Estimated by a model fitted to DFT

[ML-estimated r2SCAN+rVV10] Nb(110) on TiB(101) (FeB structure) (remark: this method has passed no lab check, and failed one on pairs that react): work of separation = 5.25 J/m²
[ML-estimated r2SCAN+rVV10] R-3m Bi(0001) on Pnma Ni2Ge(101): work of separation = 1.14 J/m²
[ML-estimated r2SCAN+rVV10] Fm-3m ThSe(100) on Pm-3m HfRu(100): work of separation = 3.14 J/m²
[ML-estimated r2SCAN+rVV10] NiAl(110)/La-terminated La₂SiO₅(010) (X1 oxyorthosilicate structure) interface (remark: this method failed a lab check: a work of adhesion's change between two substrates): work of separation = 1.51 J/m²
[ML-estimated r2SCAN+rVV10] Fm3̄m Al(100) on a P4/mmm CuAu(001) substrate: work of separation = 3.75 J/m²
[ML-estimated r2SCAN+rVV10] Fm-3m PbSe(110) on I-42d ZnSnSb2(110): work of separation = 0.87 J/m²
[ML-estimated r2SCAN+rVV10] Fm3̄m YB₁₂(111) on a P6₃/mmc Ti₂GaN(0001) substrate: work of separation = 8.61 J/m²
[ML-estimated r2SCAN+rVV10] Pm3̄m BaSnO₃(110) on a Fm3̄m NaCl(110) substrate: work of separation = 0.98 J/m²
[ML-estimated r2SCAN+rVV10] C2/m Pt₃Si(101̄) on an I4/m Hf₅Te₄(110) substrate: work of separation = 2.01 J/m²
[ML-estimated r2SCAN+rVV10] P6₃/mmc Sm(0001) on a R3̄m NiCl₂(0001) substrate (remark: this method failed a lab check: work of separation): work of separation = 1 J/m²
[ML-estimated r2SCAN+rVV10] I41/a CaZnF4(001) on I41/amd TiO2(112): work of separation = 1.59 J/m²
[ML-estimated r2SCAN+rVV10] Fm3̄m Co(110) on a P4/nmm HfSiS(001) substrate: work of separation = 1.68 J/m²